Compound  Method  Remark  Work of separation [J/m²]
tetragonal RuO2(101)/hexagonal C(0001)  ML-r2SCAN+rVV10  this method failed a lab check  0.41
rhombohedral PtCoO2(0001)/Sb2Al4O9(010) (Pbam)  ML-r2SCAN+rVV10  this method failed a lab check  1.71